Predictions of a model fitted to DFT for known or invented materials (not calculations):

Compound	Symmetry	Case	Theory	Remark	Result
norsethite BaMg(CO<sub>3</sub>)<sub>2</sub>	R-3c	Gd<sub>Ba</sub> center, at the defect's most favorable μ limit	ML-r2SCAN with HSE06 band edges	further charges may be stable	formation energy (E<sub>F</sub> = E<sub>g</sub>/2) 1.3 eV
alpha-K<sub>2</sub>Hg<sub>3</sub>Sn<sub>2</sub>S<sub>8</sub>(100) surface	-	-	an ML model of the study of adsorption in HSE06 (starting from r2SCAN's structures)	-	NH<sub>3</sub> adsorption energy (HSE06) -0.7 eV
ordered Mg<sub>0.5</sub>Zn<sub>0.5</sub>SnSb<sub>2</sub>	P-43m	-	ML-r2SCAN	-	room-temperature resistivity 52 μΩ·cm
manganese copper rhodium antimonide MnCuRhSb	F-43m	neutral Vac<sub>Cu</sub> center, under copper-rich conditions	ML-r2SCAN	-	defect formation energy -0.4 eV